{"formula": "LuNiFeO4", "sg": "R3m", "xc": "ML-hybrid DFT (HSE06)", "ρ_calc [g/cm3]": 7.24}
{"formula": "Th2C", "sg": "Fd-3m, No. 227", "xc": "ML-DFT (r2SCAN)", "ρ_calc [g/cm3]": 10.6}